Surrogate-model predictions

According to surrogate HSE06, the O vacancy paired with interstitial Mn in monoclinic HfO2 has a neutral complex dissociation energy of 1.24 eV.
At the surrogate HSE06 level, Te substituting for Si as a nearest neighbour of a single Na interstitial in Si-I shows a neutral-state association energy of 0.41 eV.
According to estimated HSE06, an extra N atom between lattice sites immediately neighbouring substitutional C on the N site in wurtzite GaN has a binding energy, neutral complex from neutral partners of 2.59 eV.
According to ML-predicted HSE06, the F_O-Mn_Al pair in α-Al2O3 has a charge-conserving binding energy for F_O(+1) + Mn_Al(0) → F_O–Mn_Al(+1) of 0.25 eV.
At the ML-estimated HSE06 level, O substituting for C in the first coordination shell of Cr occupying one C site in β-SiC shows a binding energy of the pair in charge state +4 of -1.33 eV.
At the ML-predicted HSE06 level, Se on O's site next to Si on Ga's site in β-Ga2O3 shows a reaction energy gain for Se_O(0) + Si_Ga(+1) → Se_O–Si_Ga(+1) of -0.31 eV.